Estimated by a model fitted to DFT

PtIn₂ (110) (Fm3̄m) covered by TiAl₃ (001) (I4/mmm) | surrogate r²SCAN+rVV10 | work of separation: 2.55 J/m^2
HfN (100) (Fm3̄m) covered by LaMg₃ (110) (Fm3̄m) | surrogate r²SCAN+rVV10 | work of separation: 1.79 J/m^2
Fm-3m Pt(111) on Fd-3m HfMo2(110) | surrogate r²SCAN+rVV10 | work of separation: 6.13 J/m^2
YCu₅ (101̄0) (P6/mmm) covered by ScSb (100) (Fm3̄m) | surrogate r²SCAN+rVV10 | work of separation: 1.7 J/m^2
KN₃ (100) (I4/mcm) covered by Ge₂As₂Te₅ (0001) (P3̄m1) | surrogate r²SCAN+rVV10 | work of separation: 0.24 J/m^2
MoSi₂ (001) (I4/mmm) covered by Zr₂Se (100) (Pnnm) | surrogate r²SCAN+rVV10 | work of separation: 1.9 J/m^2
ZrW₂ (111) (Fd3̄m) covered by V₆Si₅ (110) (Ibam) | surrogate r²SCAN+rVV10 | work of separation: 5.3 J/m^2
interface between Mg (0001) and N-ended MoN (112̄0) | surrogate r²SCAN+rVV10 (remark: this method has passed no lab check, and failed one on pairs that react) | work of separation: 1.84 J/m^2
Pm-3m PaIr3(100) on Fm-3m Na2O(111) | surrogate r²SCAN+rVV10 (remark: this method failed a lab check: work of separation) | work of separation: 1.18 J/m^2
Zr₂Si (001) (I4/mcm) covered by Mo (100) (Im3̄m) | surrogate r²SCAN+rVV10 | work of separation: 4.51 J/m^2
ScPd₃ (110) (Pm3̄m) covered by Bi (011̄2) (R3̄m) | surrogate r²SCAN+rVV10 | work of separation: 2.16 J/m^2
LiZn (100) (Fd3̄m) covered by C (0001) (P6₃/mmc) | surrogate r²SCAN+rVV10 | work of separation: 0.56 J/m^2